Values estimated by a neural network for known or invented materials (not simulated directly)

Bi2DyO4I in P4/mmm, magnesium-on-dysprosium substitution by ML-HSE06 (remark: further charges may be stable; 4f levels left out) -> transition level ε(0/−) measured from the VBM 0.0 eV
Na6V4O10·4H2O in P-1 by ML-r2SCAN -> CBM effective mass 10 m₀
OsSnSc4NaCl7 in C2/c by ML-r²SCAN+rVV10 -> effective hole mass 2.4 m₀
a-Fe0.61B0.34La0.05 by ML-r2SCAN (remark: a learned potential made the glass; the modulus is about 15% above a fully relaxed glass's) -> Young's modulus of elasticity 172 GPa
W2Y2O9 in P21/c by ML-HSE06 -> estimated band gap 4.6 eV
a-Fe0.41B0.31Co0.28 by ML-r2SCAN (remark: a learned potential made the glass) -> density 7.5 g/cm^3
melt-quenched amorphous silicon strontium magnesium oxynitride (Si0.55Sr0.37Mg0.08O0.909N0.428) by an ML model of a learned potential -> density 3.5 g/cm^3
Re in P63/mmc, single ruthenium impurity atom by ML-r2SCAN -> impurity solution energy relative to its pure element -0.4 eV